ML estimates for real and hypothetical materials (not simulated directly).

With ML-r²SCAN, we obtain for Er3Cr6Mo10Pd [Pnma, No. 62] a DOS at E_F with SOC of 0.60 per eV per atom.
With ML-r²SCAN, we obtain for YZn18Ag20Au3 [Cm, No. 8] a DOS at E_F with SOC of 0.27 per eV per atom.